A fitted model's guesses for known or invented materials

Crystal & Space group & Functional & Transverse speed of sound [km s⁻¹] \\
\hline
Mg6In5Pd & Cmmm & ML-r2SCAN meta-GGA & 1.86 \\
LiTbTe2 & R-3m & ML-r²SCAN+rVV10 & 1.87 \\
MnO(PO4) & C2/c & ML-r²SCAN+U & 3.93 \\
V2IrB2 & Immm & ML-r2SCAN meta-GGA & 3.91 \\